Rough figures, taken from calculations and perturbed at random

* Hf0.5Zr0.5O2 in hafnia's polar orthorhombic form, with Hf and Zr in alternate (001) planes, Sc on Hf's site next to Y on Zr's site: approximate HSE06 E(0/-2) − E_VBM 1 eV
* baddeleyite-type HfO2, S on O's site next to Sn on Hf's site: approximate HSE06 (remark: a level of S_O–Sn_Hf may be missing) ε(+4/+2) above the valence band maximum 1.29 eV